melt-quenched amorphous 57.4Al2O3-17.6La2O3-10.2Sc2O3-14.8SiO2 (mol%) by ML-r²SCAN (remark: a learned potential made the glass) → predicted bandgap with tail states 4.22 eV
amorphous Ge16Sb9Te75 by ML-r²SCAN+D3 (remark: a learned potential made the glass) → predicted electronic gap not counting tail states 0.91 eV
melt-quenched amorphous 58.2SiO2-25.5Y2O3-16.3Al2O3 (mol%) by ML-r²SCAN (remark: a learned potential made the glass) → predicted bandgap with tail states 4.60 eV
amorphous Si91Ti9 oxynitride with 14% N by ML-r²SCAN (remark: a learned potential made the glass) → predicted bandgap with tail states 2.47 eV
amorphous Mg62Si38 oxynitride with 11% N by ML-HSE (remark: a learned potential made the glass) → predicted bandgap with tail states 4.38 eV
melt-quenched amorphous As14Te86 by ML-HSE (remark: a learned potential made the glass) → predicted electronic gap not counting tail states 1.14 eV
amorphous La54Y32Si14 oxide by ML-HSE (remark: a learned potential made the glass) → predicted bandgap with tail states 5.03 eV
melt-quenched amorphous Ta0.63Si0.37O1.489N0.551 by ML-r²SCAN (remark: a learned potential made the glass) → predicted bandgap with tail states 2.55 eV
amorphous Si25As8Sb12Te40Ge15 by ML-r²SCAN+D3 (remark: a learned potential made the glass) → predicted electronic gap not counting tail states 1.14 eV
melt-quenched amorphous Ga0.47Sr0.28Mg0.25O0.724N0.341 by ML-HSE (remark: a learned potential made the glass) → predicted bandgap with tail states 3.08 eV
amorphous Si59Al41 oxynitride with 7% N by ML-HSE (remark: a learned potential made the glass) → predicted bandgap with tail states 5.07 eV
melt-quenched amorphous 24.7Ta2O5-37.3TiO2-29.3SiO2-8.7Y2O3 (mol%) by ML-r²SCAN (remark: a learned potential made the glass) → predicted bandgap with tail states 3.31 eV
melt-quenched amorphous 47.3GeO2-21.2Sc2O3-21.8SrO-9.7TiO2 (mol%) by ML-HSE (remark: a learned potential made the glass) → predicted bandgap with tail states 4.87 eV
melt-quenched amorphous 96.4SiO2-3.6Nb2O5 (mol%) by ML-HSE (remark: a learned potential made the glass) → predicted bandgap with tail states 5.64 eV
melt-quenched amorphous Si0.82Al0.13Sc0.05O1.015N0.596 by ML-r²SCAN (remark: a learned potential made the glass) → predicted bandgap with tail states 3.21 eV
melt-quenched amorphous 46.6MgO-22.7Al2O3-30.7SiO2 (mol%) by ML-HSE (remark: a learned potential made the glass) → predicted bandgap with tail states 5.16 eV